Calculated results with some random noise added

compound  symmetry  system  method  remark  result
C  Fd-3m  N on C's site next to interstitial C  approximate HSE06  -  E(0/-) - E_VBM 3.52 eV
cuprite (red copper oxide)  -  chlorine–sodium defect pair (Cl_O–Na_Cu)  approximate HSE06  Cl_O–Na_Cu(-1) has rearranged away from the named sites  E_CBM - E(+/-) 1.28 eV